Estimated by a model fitted to DFT

estimated r2SCAN+rVV10 run on film of LiBr(100) (Fm-3m) on AlP(100) (F-43m) finished: separation work = 0.69 J/m^2
estimated r2SCAN+rVV10 run on film of Cu2HgSiS4(010) (Pmn2_1) on InBO3(10-14) (R-3c) finished: separation work = 0.4 J/m^2
estimated r2SCAN+rVV10 run on film of HfTe2(0001) (P-3m1) on YSi(111) (Cmcm) finished: separation work = 0.77 J/m^2
estimated r2SCAN+rVV10 run on film of K2PdCl4(111) (P4/mmm) on Sr2PdO3(001) (Immm) finished: separation work = 0.33 J/m^2